Machine-learning estimates, not calculations

[ML-estimated r2SCAN+rVV10] Nb(100) [Im-3m] deposited on TaS3(10-2) [P21/m]: separation work = 3.4 J/m^2
[ML-estimated r2SCAN+rVV10] F-43m AlP(100) on I41/amd BaCu2O2(001): separation work = 2.1 J/m^2
[ML-estimated r2SCAN+rVV10] NdZn(110) [Pm-3m] deposited on Ba3MgNb2O9(11-20) [P-3m1] (remark: this method failed a lab check: work of separation): separation work = 1.4 J/m^2
[ML-estimated r2SCAN+rVV10] AgMg(110) on HfO2(−111) (baddeleyite structure) (remark: this method failed a lab check: a work of adhesion's change between two substrates): ideal work of separation (W_sep) = 0.9 J/m^2
[ML-estimated r2SCAN+rVV10] NiCl2(0001) [R-3m] deposited on AlF3(01-12) [R-3c]: separation work = 0.2 J/m^2
[ML-estimated r2SCAN+rVV10] W2B(001) [I4/mcm] deposited on Pt(100) [Fm-3m]: separation work = 6.7 J/m^2
[ML-estimated r2SCAN+rVV10] Pt5Se4(001) [P21/c] deposited on Ta3S2(010) [Aem2]: separation work = 0.5 J/m^2
[ML-estimated r2SCAN+rVV10] Mo3B2(201) [P4/mbm] deposited on LiTl(110) [Pm-3m]: separation work = 2.3 J/m^2
[ML-estimated r2SCAN+rVV10] AuZn(100) [Pm-3m] deposited on Si3Ge(210) [P-4m2] [diamond structure (310)] (remark: this method failed a lab check: work of separation): separation work = 2.1 J/m^2
[ML-estimated r2SCAN+rVV10] CuAu(110) [P4/mmm] deposited on WSi2(110) [I4/mmm]: separation work = 3 J/m^2
[ML-estimated r2SCAN+rVV10] Ag(111) [Fm-3m] deposited on SrH2(001) [Pnma] (remark: this method failed a lab check: work of separation): separation work = 0.9 J/m^2
[ML-estimated r2SCAN+rVV10] Ru5Si3(010) [Pbam] deposited on YB12(100) [Fm-3m]: separation work = 4.5 J/m^2
[ML-estimated r2SCAN+rVV10] Fe3C(010) [Pnma] deposited on Pb(111) [Fm-3m]: separation work = 2.1 J/m^2
[ML-estimated r2SCAN+rVV10] I4/mcm Mo5Si3(100) on P4/nmm ZrSiS(001): separation work = 2.1 J/m^2
[ML-estimated r2SCAN+rVV10] Im-3m Cr(100) on P63/mmc Co(10-11): separation work = 4.3 J/m^2
[ML-estimated r2SCAN+rVV10] Al(111)/SiO2(0001) (quartz structure) (remark: this method failed a lab check: a work of adhesion's change between two substrates): ideal work of separation (W_sep) = 0.2 J/m^2
[ML-estimated r2SCAN+rVV10] Re(10-11) [P63/mmc] deposited on CoSn(10-10) [P6/mmm]: separation work = 4.4 J/m^2
[ML-estimated r2SCAN+rVV10] CuTe(001) [Pmmn] deposited on InSbS3(001) [Pnma] (remark: this method failed a lab check: work of separation): separation work = 0.3 J/m^2
[ML-estimated r2SCAN+rVV10] Fe3Al(100) [Fm-3m] deposited on SiC2N4(100) [Pn-3m] (remark: this method failed a lab check: work of separation): separation work = 1 J/m^2
[ML-estimated r2SCAN+rVV10] F-43m InAs(110) on I-42m Cu2CdSiTe4(103): separation work = 0.6 J/m^2
[ML-estimated r2SCAN+rVV10] NbN(10-10) [P-6m2] deposited on MgSe2(100) [Pa-3] (remark: this method failed a lab check: work of separation): separation work = 0.5 J/m^2
[ML-estimated r2SCAN+rVV10] Fm-3m ThSe(100) on Cmme Pb2OClF(111) (remark: this method failed a lab check: work of separation): separation work = 1.1 J/m^2
[ML-estimated r2SCAN+rVV10] Sr2NI(10-11) [R-3m] deposited on SnO2(100) [P42/mnm]: separation work = 1 J/m^2
[ML-estimated r2SCAN+rVV10] LiZn(110) [Fd-3m] deposited on GdAlO3(100) [Pnma] (remark: this method failed a lab check: work of separation): separation work = 1 J/m^2